According to ML-r2SCAN+rVV10, C2H3Cl3InN in Pnma has a hole density-of-states effective mass of 8.5 mₑ.
According to ML-r2SCAN, Ba2Ag6GaAl in R-3m has a lowest free-carrier plasma energy of 2.88 eV.
According to ML-r2SCAN, CaSnGa4 in Immm has a reflectivity (633 nm) of 73.8 %.
According to ML-r2SCAN, Zr6AlO in R-3 has a reflectivity (550 nm) of 54.9 %.
According to ML-r2SCAN, TiMoSi4 in F222 has a Re ε_r at 633 nm wavelength of 12.7.
At the ML-r2SCAN+rVV10 level, K2MnIn2HgS7 in P-1 shows a phonon free energy F_ph(100 K) of 25.9 meV per atom.
At the ML-r2SCAN+rVV10 level, Cu3Se2S in Cm shows an imaginary part of the dielectric constant due to interband transitions at 0.5 eV of 55.
According to ML-r2SCAN, Cs3U4O12 in Im-3m has a maximum local moment m_max of 0.79 μB.
At the ML-r2SCAN level, the (100) surface of Ba3Hf2SiO9 in P222 shows a mean in-plane tensile surface stress of 0.55 N/m.
According to ML-r2SCAN, Sc3CrC3 in Cm has a largest sphere-integrated spin magnetic moment of 0.50 μB.
At the ML-r2SCAN level, K3VSe4 in I-43m shows a r2SCAN band gap without spin-orbit coupling of 1.34 eV.
According to ML-r2SCAN, Sc3Rh4Ga4 in Immm has an imaginary part of the dielectric constant due to interband transitions at 0.75 eV of 54.